Estimates for ideal, clean interfaces

I4/mcm W5Si3(110) on P63/mmc Zr(10-10) by ML-estimated r2SCAN+rVV10 → work of separation 4.4 J/m²
Fd-3m YRh2(100) on P21/c TaON(100) by ML-estimated r2SCAN+rVV10 (remark: this method failed a lab check: work of separation) → work of separation 2.3 J/m²